1. Mg2HfN2 (P-3m1): ML-r²SCAN+rVV10 energy of formation -1.28 eV/atom
2. amorphous In54Ga40W6 oxide: ML-DFT-r2SCAN (remark: a learned potential made the glass) static dielectric constant 14.8
3. monoclinic RuIrSi2 (Cm): ML-DFT-r2SCAN predicted band gap 0.00 eV
4. monoclinic Sm2ZnMnO6 (010) surface (P2_1/c): an ML model of the study of adsorption in HSE06 (starting from r²SCAN+rVV10's structures) adsorption energy of H by HSE06 -1.66 eV